Estimates, from a fitted model

For each compound: ML-estimated bulk modulus [GPa]; ML-estimated average atomic volume [Å³]; ML-estimated enthalpy of formation [eV/atom]
Cr2GeS4 65 17.87 -0.72
Sr2.94Ba0.06Al2N4 101 15.65 -1.23
F11MoNb 12.1 14.90 -2.77
HN3 9.3 10.90 0.43
Ir2SSn4 121 20.6 -0.43
cubic AsLu3Sn (Pm-3m) 79 23.9 -1.00
BaKN3O9 25.3 14.21 -1.08
LiMn2FC3 77 10.93 -0.59